Estimated by a model fitted to DFT

Compound & Functional & Remark & Interfacial work of separation [J/m^2] \\
\hline
wolframite-structured InTaO$_4$(010) covered by La(001) & estimated r2SCAN+rVV10 & this method failed a lab check: a work of adhesion's change between two substrates & 2.79 \\
rhombohedral Ti$_2$O$_3$(11$\bar{2}$0) deposited on cubic TbHg(111) & estimated r2SCAN+rVV10 & - & 2.3 \\
cubic BP(111)B deposited on hexagonal GaS(0001) & estimated r2SCAN+rVV10 & - & 0.24 \\
andalusite-structured Al$_2$SiO$_5$(001) covered by Na(110) & estimated r2SCAN+rVV10 & this method failed a lab check: a work of adhesion's change between two substrates & 0.94 \\